## SrCa2F6 (P-3m1)
ML-r²SCAN+rVV10 shifted to the HSE06 gap results
estimated onset above band gap: 0.196 eV

## AsBrF2 (Pca21)
ML-r²SCAN shifted to the HSE06 gap results
estimated onset above band gap: 0.110 eV

## C6H16I2O2Pt (C2/c)
ML-r²SCAN+rVV10 shifted to the HSE06 gap results
estimated onset above band gap: 0.118 eV

## NiAl2HfO6 (R3)
ML-r²SCAN+U shifted to the HSE06 gap results
estimated onset above band gap: 0.039 eV

## SrCu2P2 (P-3m1)
ML-r²SCAN shifted to the HSE06 gap results
estimated onset above band gap: 0.633 eV

## Cu2CoMoO4 (Cc)
ML-r²SCAN+U shifted to the HSE06 gap results
estimated onset above band gap: 0.134 eV

## CdCl2 (R-3m)
ML-r²SCAN+U+rVV10 shifted to the HSE06 gap results
estimated onset above band gap: 0.287 eV

## Mn(NH3)2I2 (C2/m)
ML-r²SCAN+rVV10 shifted to the HSE06 gap results
estimated onset above band gap: 0.370 eV

## Na2Ga3Sb3 (Pnma)
ML-r²SCAN+rVV10 shifted to the HSE06 gap results
estimated onset above band gap: 0.334 eV

## Rb3Sm(PO4)2 (P21/m)
ML-r²SCAN shifted to the HSE06 gap results
remark: 4f levels left out
estimated onset above band gap: 0.479 eV

## FeMn2CrS4 (P2)
ML-r²SCAN shifted to the HSE06 gap results
estimated onset above band gap: 0.145 eV

## K2CaPbF6 (P21/c)
ML-r²SCAN shifted to the HSE06 gap results
estimated onset above band gap: 0.091 eV